Properties predicted by machine learning for possibly hypothetical materials (not calculations).

ML-r2SCAN meta-GGA run on NaLiSe [P4/nmm, No. 129], interchange of one Na atom and one Li atom, charge: 0 finished: energy to exchange two nearby atoms = 0.83 eV
ML-r2SCAN+rVV10 run on Cd3MgS4 [P-43m, No. 215], interchange of one Cd atom and one Mg atom, charge: 0 finished: energy to exchange two nearby atoms = -0.03 eV
ML-r2SCAN meta-GGA run on Ga4AsP3 [P-43m, No. 215], interchange of one As atom and one Ga atom, charge: 0 finished: energy to exchange two nearby atoms = 2.90 eV
ML-r2SCAN+rVV10 run on LiTb16P15 [P-1], P and Tb on each other's sites, charge: 0 finished: energy to exchange two nearby atoms = 8.24 eV
ML-r2SCAN meta-GGA run on GeYCuS3 [Cmcm, No. 63], interchange of one Ge atom and one Y atom, charge: 0 finished: energy to exchange two nearby atoms = 0.83 eV
ML-r2SCAN meta-GGA run on La4Cr4GaSi5C6 [P1, No. 1], interchange of one Cr atom and one La atom, charge: 0 finished: energy to exchange two nearby atoms = 4.08 eV
ML-r2SCAN meta-GGA run on Au2Cu3 [P-3m1, No. 164], interchange of one Cu atom and one Au atom, charge: 0 finished: energy to exchange two nearby atoms = 0.11 eV
ML-r2SCAN meta-GGA run on Fe2Al3Si [Fd-3m, No. 227], interchange of one Al atom and one Si atom, charge: 0 finished: energy to exchange two nearby atoms = 0.85 eV
ML-r2SCAN meta-GGA run on Sr4O3F2 [R-3m, No. 166], interchange of one Sr atom and one F atom, charge: 0 finished: energy to exchange two nearby atoms = 5.77 eV
ML-r2SCAN+U run on Li2FeCl5 [C2/c, No. 15], interchange of one Fe atom and one Li atom, charge: 0 finished: energy to exchange two nearby atoms = 0.96 eV
ML-r2SCAN meta-GGA run on MnRh [P4/mmm, No. 123], interchange of one Mn atom and one Rh atom, charge: 0 finished: energy to exchange two nearby atoms = 1.23 eV
ML-r2SCAN meta-GGA run on columbite-type CdV2O6, interchange of one Cd atom and one V atom, charge: 0 finished: energy to exchange two nearby atoms = 2.66 eV
ML-r2SCAN meta-GGA run on Lu4CoOSe6 [P63mc], Lu and Co on each other's sites, charge: 0 finished: energy to exchange two nearby atoms = 1.82 eV
ML-r2SCAN meta-GGA run on Ba2PdCuP2 [P-6m2, No. 187], interchange of one Ba atom and one Pd atom, charge: 0 finished: energy to exchange two nearby atoms = 4.39 eV
ML-r2SCAN meta-GGA run on NbRh [P4/mmm, No. 123], interchange of one Nb atom and one Rh atom, charge: 0 finished: energy to exchange two nearby atoms = 1.34 eV
ML-r2SCAN meta-GGA run on VFe2AlB4 [Pmmm, No. 47], interchange of one V atom and one B atom, charge: 0 finished: energy to exchange two nearby atoms = 3.98 eV
ML-r2SCAN meta-GGA run on Zn6Sn2Ge3Pd6Pt3 [R3m, No. 160], interchange of one Ge atom and one Sn atom, charge: 0 finished: energy to exchange two nearby atoms = -0.09 eV
ML-r2SCAN meta-GGA run on Ca2MgGa5 [Cmcm, No. 63], interchange of one Mg atom and one Ga atom, charge: 0 finished: energy to exchange two nearby atoms = 0.37 eV
ML-r2SCAN meta-GGA run on Ti5Nb2CrC5 [R-3m], Nb and C on each other's sites, charge: 0 finished: energy to exchange two nearby atoms = 6.94 eV
ML-r2SCAN meta-GGA run on RaIr2P4 [Fddd, No. 70], interchange of one Ra atom and one Ir atom, charge: 0 finished: energy to exchange two nearby atoms = 6.39 eV
ML-r2SCAN meta-GGA run on AlIn2O5 [P1, No. 1], interchange of one Al atom and one O atom, charge: 0 finished: energy to exchange two nearby atoms = 8.00 eV
ML-r2SCAN meta-GGA run on CaAlNbO5 [C2/c, No. 15], interchange of one Al atom and one Nb atom, charge: 0 finished: energy to exchange two nearby atoms = 1.11 eV
ML-r2SCAN meta-GGA run on TaGa2 [P6222, No. 180], interchange of one Ga atom and one Ta atom, charge: 0 finished: energy to exchange two nearby atoms = 2.63 eV
ML-r2SCAN meta-GGA run on Sr5Pt2Au4 [Pbam], Au and Pt on each other's sites, charge: 0 finished: energy to exchange two nearby atoms = 0.24 eV